Surrogate-model predictions

ML-predicted r²SCAN+rVV10 run on CuAu(101)/HfSi(111) stack (remark: this method has passed no lab check, and failed one on pairs that react) finished: W_sep = 2.6 J m-2
ML-predicted r²SCAN+rVV10 run on PdGa(110) [P2_13]/Cr3C2(100) [Pnma] interface finished: W_sep = 3.29 J m-2
ML-predicted r²SCAN+rVV10 run on Ti3O(10-10) [P-31c]/BeO(0001)B [P6_3mc] interface (remark: this method failed a lab check: work of separation) finished: W_sep = 2.32 J m-2
ML-predicted r²SCAN+rVV10 run on I41/amd Mo2N(100) on Fd-3m LaPt2(110) finished: W_sep = 2.72 J m-2
ML-predicted r²SCAN+rVV10 run on ZrSi2(021) [Cmcm]/Ag(111) [Fm-3m] interface finished: W_sep = 2.11 J m-2
ML-predicted r²SCAN+rVV10 run on CuGaTe2(110) [I-42d]/Si2CN4(100) [Aea2] interface finished: W_sep = 0.58 J m-2
ML-predicted r²SCAN+rVV10 run on BiOF(001) [P4/nmm]/SrV2O6(001) [Pnma] interface finished: W_sep = 0.55 J m-2
ML-predicted r²SCAN+rVV10 run on Ac(111) [Fm-3m]/CaGeN2(110) [I-42d] interface (remark: this method failed a lab check: work of separation) finished: W_sep = 2.01 J m-2
ML-predicted r²SCAN+rVV10 run on Ir(111) [Fm-3m]/Hf5Si3(0001) [P6_3/mcm] interface finished: W_sep = 4.88 J m-2
ML-predicted r²SCAN+rVV10 run on K(110)/quartz-structured SiO2(0001) stack (remark: this method failed a lab check: a work of adhesion's change between two substrates) finished: W_sep = 0.43 J m-2
ML-predicted r²SCAN+rVV10 run on Ge(111) [Fd-3m]/InN(10-10) [P6_3mc] interface finished: W_sep = 2.09 J m-2
ML-predicted r²SCAN+rVV10 run on MgAg(110) [Pm-3m]/ZrMo2(110) [Fd-3m] interface finished: W_sep = 2.83 J m-2
ML-predicted r²SCAN+rVV10 run on R-3m RbPrSe2(10-11) on R-3c AlF3(11-20) finished: W_sep = 0.66 J m-2
ML-predicted r²SCAN+rVV10 run on I41md NbP(101) on Pmn21 Cu2MgSiS4(010) (remark: this method failed a lab check: work of separation) finished: W_sep = 1.09 J m-2
ML-predicted r²SCAN+rVV10 run on TaO2(100) [P4_2/mnm]/Al(110) [Fm-3m] interface finished: W_sep = 1.64 J m-2
ML-predicted r²SCAN+rVV10 run on Pnma GdGaO3(001) on Fm-3m SnTe(110) finished: W_sep = 0.52 J m-2
ML-predicted r²SCAN+rVV10 run on V2AlC(0001) [P6_3/mmc]/LuMg(100) [Pm-3m] interface finished: W_sep = 3.26 J m-2
ML-predicted r²SCAN+rVV10 run on InTe(100) [Fm-3m]/CdSnAs2(110) [I-42d] interface (remark: this method failed a lab check: work of separation) finished: W_sep = 0.62 J m-2
ML-predicted r²SCAN+rVV10 run on MgB2(10-10) [P6/mmm]/CdAs2O6(10-11) [P-31m] interface (remark: this method failed a lab check: work of separation) finished: W_sep = 2.63 J m-2
ML-predicted r²SCAN+rVV10 run on LaNi2(111) [Fd-3m]/YAg(110) [Pm-3m] interface finished: W_sep = 1.98 J m-2
ML-predicted r²SCAN+rVV10 run on TaTe2(20-1) [C2/m]/MoO3(100) [Pnma] interface (remark: this method failed a lab check: work of separation) finished: W_sep = 0.25 J m-2
ML-predicted r²SCAN+rVV10 run on MgSe(100) [Fm-3m]/Lu2WO6(100) [P2/c] interface finished: W_sep = 1.06 J m-2
ML-predicted r²SCAN+rVV10 run on AgMg(110)/corundum-structured Al2O3(11−20) stack (remark: this method failed a lab check: a work of adhesion's change between two substrates) finished: W_sep = 1.08 J m-2
ML-predicted r²SCAN+rVV10 run on Al(111)/InTaO4(−111) stack (remark: this method failed a lab check: a work of adhesion's change between two substrates) finished: W_sep = 1.44 J m-2
ML-predicted r²SCAN+rVV10 run on MgMoN2(10-12) [P6_3/mmc]/TiPtGe(100) [F-43m] interface finished: W_sep = 2.57 J m-2
ML-predicted r²SCAN+rVV10 run on NbIr(100) [P4/mmm]/WS2(0001) [P6_3/mmc] interface (remark: this method failed a lab check: work of separation) finished: W_sep = 1.73 J m-2
ML-predicted r²SCAN+rVV10 run on YP(100) [Fm-3m]/TmNiSb(110) [F-43m] interface (remark: this method failed a lab check: work of separation) finished: W_sep = 1.43 J m-2
ML-predicted r²SCAN+rVV10 run on RbDyO2(0001) [R-3m]/Ba3As2O8(0001) [R-3m] interface finished: W_sep = 0.64 J m-2
ML-predicted r²SCAN+rVV10 run on Pt(100) [Fm-3m]/YGe(001) [Cmcm] interface finished: W_sep = 4.11 J m-2
ML-predicted r²SCAN+rVV10 run on SnF3(100) [Fm-3m]/BaZnO2(01-12) [P3_121] interface finished: W_sep = 1.34 J m-2
ML-predicted r²SCAN+rVV10 run on Co(0001)/WC-terminated W2C(110) stack (remark: this method has passed no lab check, and failed one on pairs that react) finished: W_sep = 4.29 J m-2
ML-predicted r²SCAN+rVV10 run on Ni(100) [Fm-3m]/PrMg2(110) [Fd-3m] interface finished: W_sep = 3.4 J m-2